At the ML-HSE06 + SOC level, the InAlAs (56.25% In)–AlAsP (68.75% P) heterointerface on InP(001) (remark: this method failed a lab check) shows an Ev(In0.5625Al0.4375As) - Ev(AlAs0.3125P0.6875) of 0.30 eV. At the ML-HSE06 + SOC level, In0.3125Ga0.6875P/In0.25Al0.75As0.8125P0.1875 on GaAs(001) (remark: this method failed a lab check) shows an Ev(In0.3125Ga0.6875P) - Ev(In0.25Al0.75As0.8125P0.1875) of -0.01 eV. According to ML-HSE06 + SOC, the In0.125Ga0.875As0.0625P0.9375–Ge heterointerface on In0.375Al0.625As(001) (remark: this method failed a lab check) has an Ev(In0.125Ga0.875As0.0625P0.9375) - Ev(Ge) of -0.74 eV. At the ML-HSE06 + SOC level, CdSe0.3125Te0.6875/In0.0625Al0.9375As0.5625Sb0.4375 on In0.875Al0.125As(110) (remark: this method failed a lab check) shows an Ev(CdSe0.3125Te0.6875) - Ev(In0.0625Al0.9375As0.5625Sb0.4375) of -0.09 eV. According to ML-HSE06 + SOC, the MgSTe (6.25% Te)–AlAsSb (50% Sb) heterointerface on GaAs(001) (remark: this method failed a lab check) has an Ev(MgS0.9375Te0.0625) - Ev(AlAs0.5Sb0.5) of -2.17 eV. According to ML-HSE06 + SOC, the GaPSb (18.75% Sb)–AlP heterointerface on AlAs0.75Sb0.25(001) (remark: this method failed a lab check) has an Ev(GaP0.8125Sb0.1875) - Ev(AlP) of 0.83 eV. At the ML-HSE06 + SOC level, the GaAs–InAlP (25% In) heterointerface on AlAs0.75P0.25(110) (remark: this method failed a lab check) shows an Ev(GaAs) - Ev(In0.25Al0.75P) of 0.92 eV. According to ML-HSE06 + SOC, the GaSb–In0.5625Ga0.4375P0.375Sb0.625 heterointerface on InAs(110) (remark: this method failed a lab check) has an Ev(GaSb) - Ev(In0.5625Ga0.4375P0.375Sb0.625) of 0.25 eV. According to ML-HSE06 + SOC, the ZnTe–AlGaSb (37.5% Al) heterointerface on InP(110) (remark: this method failed a lab check) has an Ev(ZnTe) - Ev(Al0.375Ga0.625Sb) of -0.72 eV. At the ML-HSE06 + SOC level, the GaAsSb (56.25% Sb)–MgSe heterointerface on InAs(110) (remark: this method failed a lab check) shows an Ev(GaAs0.4375Sb0.5625) - Ev(MgSe) of 2.26 eV. According to ML-HSE06 + SOC, InAs0.9375Sb0.0625/Hg0.6875Mg0.3125S on InP(110) (remark: this method failed a lab check) has an Ev(InAs0.9375Sb0.0625) - Ev(Hg0.6875Mg0.3125S) of 1.25 eV. At the ML-HSE06 + SOC level, InAs/In0.0625Al0.6875Ga0.25As on GaAs(110) (remark: this method failed a lab check) shows an Ev(InAs) - Ev(In0.0625Al0.6875Ga0.25As) of 0.75 eV. According to ML-HSE06 + SOC, the Al0.875Ga0.125As0.1875P0.8125–InAlP (37.5% In) heterointerface on GaAs(001) (remark: this method failed a lab check) has an Ev(Al0.875Ga0.125As0.1875P0.8125) - Ev(In0.375Al0.625P) of 0.06 eV. At the ML-HSE06 + SOC level, the InAs–In0.875Al0.125As0.0625P0.9375 heterointerface on InAs(001) (remark: this method failed a lab check) shows an Ev(InAs) - Ev(In0.875Al0.125As0.0625P0.9375) of 0.23 eV. According to ML-HSE06 + SOC, the In0.625Al0.25Ga0.125As–In0.375Ga0.625As0.8125Sb0.1875 heterointerface on InP(001) (remark: this method failed a lab check) has an Ev(In0.625Al0.25Ga0.125As) - Ev(In0.375Ga0.625As0.8125Sb0.1875) of -0.33 eV. At the ML-HSE06 + SOC level, Si0.25Ge0.75/Si0.59375Ge0.40625 on Si0.75Ge0.25(001) (remark: this method failed a lab check) shows an Ev(Si0.25Ge0.75) - Ev(Si0.59375Ge0.40625) of 0.37 eV. According to ML-HSE06 + SOC, the SiGe (87.5% Ge)–SiGe (43.75% Ge) heterointerface on Ge(110) (remark: this method failed a lab check) has an Ev(Si0.125Ge0.875) - Ev(Si0.5625Ge0.4375) of 0.26 eV. At the ML-HSE06 + SOC level, In0.125Al0.5Ga0.375As/In0.375Al0.625As0.5625Sb0.4375 on AlAs0.9375P0.0625(001) (remark: this method failed a lab check) shows an Ev(In0.125Al0.5Ga0.375As) - Ev(In0.375Al0.625As0.5625Sb0.4375) of -0.71 eV. According to ML-HSE06 + SOC, the In0.125Al0.875As0.0625Sb0.9375–In0.375Al0.625As0.8125Sb0.1875 heterointerface on In0.1875Al0.8125As(001) (remark: this method failed a lab check) has an Ev(In0.125Al0.875As0.0625Sb0.9375) - Ev(In0.375Al0.625As0.8125Sb0.1875) of 0.62 eV. According to ML-HSE06 + SOC, the Zn0.125Cd0.875S0.25Se0.75–InAsP (81.25% P) heterointerface on MgS0.5Te0.5(110) (remark: this method failed a lab check) has an Ev(Zn0.125Cd0.875S0.25Se0.75) - Ev(InAs0.1875P0.8125) of -0.62 eV. According to ML-HSE06 + SOC, the Ge–In0.4375Al0.5Ga0.0625As heterointerface on InP(001) (remark: this method failed a lab check) has an Ev(Ge) - Ev(In0.4375Al0.5Ga0.0625As) of 0.93 eV. At the ML-HSE06 + SOC level, GaAs/In0.9375Ga0.0625P on InP(001) (remark: this method failed a lab check) shows an Ev(GaAs) - Ev(In0.9375Ga0.0625P) of 0.59 eV. At the ML-HSE06 + SOC level, AlAs0.75Sb0.25/Al0.125Ga0.875As on GaAs0.1875P0.8125(001) (remark: this method failed a lab check) shows an Ev(AlAs0.75Sb0.25) - Ev(Al0.125Ga0.875As) of 0.02 eV. According to ML-HSE06 + SOC, Al0.0625Ga0.9375As/Zn0.4375Cd0.5625S on Ge(110) (remark: this method failed a lab check) has an Ev(Al0.0625Ga0.9375As) - Ev(Zn0.4375Cd0.5625S) of 1.51 eV.